Estimates, from a fitted model

pretty sure the ML-estimated modulus of rigidity of V0.7Hf0.3Fe is 59 GPa